Machine-learning estimates, not calculations

{"compound": "3C-SiC", "system": "beryllium–fluorine complex (Be_Si–F_C)", "method": "ML-predicted DFT-HSE06", "complex binding energy (Be_Si[-] + F_C[+] → (Be_Si–F_C)[0], energy cost of separating the pair) [eV]": 3.28}
{"compound": "theta-Al2O3", "system": "antimony–silicon complex (Sb_Al–Si_Al)", "method": "surrogate DFT-HSE06", "complex binding energy (neutral defects, energy cost of separating the pair) [eV]": 0.73}
{"compound": "baddeleyite-type HfO2", "system": "iodine–chromium complex (I_O–Cr_i)", "method": "ML-predicted DFT-HSE06", "complex binding energy (neutral defects, energy cost of separating the pair) [eV]": 1.23}
{"compound": "β-Ga2O3", "space_group": "C2/m", "system": "Ca on Ga's site next to Si on Ga's site", "method": "surrogate DFT-HSE06", "complex binding energy (Ca_Ga[-] + Si_Ga[+] → (Ca_Ga–Si_Ga)[0], energy cost of separating the pair) [eV]": 0.56}
{"compound": "AlN", "system": "Mn_i migration, 3+ charge state", "method": "surrogate DFT-r2SCAN", "migration barrier [eV]": 2.02}
{"compound": "quartz (SiO2)", "space_group": "No. 154", "system": "niobium–beryllium complex (Nb_Si–Be_i)", "method": "surrogate DFT-HSE06", "complex binding energy (Nb_Si[+] + Be_i[0] → (Nb_Si–Be_i)[+], energy cost of separating the pair) [eV]": 3.05}